Approximate values from a learned model for known or invented materials (not calculations)

ML-r²SCAN gives the (010) surface of Co4Al11 [P-1] a specific surface energy of 1.67 J/m2.

ML-r²SCAN predicts that a (001)-oriented Na4Gd3GaO8 surface [P1] has a specific surface energy of 0.79 J/m2.

ML-r²SCAN+D4 gives the (311) surface of BiS2 [C2/m] a specific surface energy of 0.41 J/m2.

ML-r²SCAN+rVV10 predicts that a (001)-oriented CsZnCrTe3 surface [P21/m] has a specific surface energy of 0.34 J/m2.